ML-r2SCAN predicts that a-Si0.5Mg0.25Y0.25O1.008N0.412 (remark: a learned potential made the glass) has a predicted gap with tail states of 3.5 eV. ML-r2SCANh predicts that Y2VMoO6 (yttrium vanadium molybdenum oxide) (R3, No. 146) has a predicted band gap of 2.0 eV. ML-r2SCAN gives Sr2PdMgCo4 intermetallic (Amm2, No. 38) a shear modulus of 28 GPa. ML-r2SCAN gives NaTiOF3 (Ama2, No. 40) (remark: without LO-TO splitting) a top optical phonon of 834 cm⁻¹. ML-r2SCAN+rVV10 predicts that ZnGaPS (R3m, No. 160) has a hole mass of 0.5 m_e. ML-r2SCAN predicts that Co67Hf4B29 amorphous alloy (remark: a learned potential made the glass) has a density of 8.7 g/cm³. ML-r2SCAN, quasi-harmonic to first order predicts that MgSn(BO3)2 (P312, No. 149) has a mean linear thermal expansion at 300 K by r2SCAN of 6 10⁻⁶/K. ML-r2SCAN predicts that KLiMoO4·H2O (Pbca, No. 61) has a static permittivity of 6.2. ML-r2SCAN predicts that LaYGe2Ru2 (P-6m2, No. 187) has an energy of formation of -0.7 eV per atom. ML-r2SCAN gives NaBeSb (sodium beryllium antimonide) (P63mc, No. 186) an energy of formation of -0.3 eV per atom. ML-r2SCAN predicts that Mg2AgGa7 intermetallic (C2/m, No. 12) has a predicted band gap of 0.0 eV. ML-r2SCAN gives a BeZnBMo2N5(101) slab (P21/m, No. 11) an ionization potential of 4.0 eV.